# Predictions of a model fitted to DFT for known or invented materials (not calculations)

CuPtS2 in P42/mmc by ML-r2SCAN+rVV10 → shear modulus 23.4 GPa
Ag2BaSe2 in #164 by ML-r2SCAN+rVV10 → shear modulus 17.9 GPa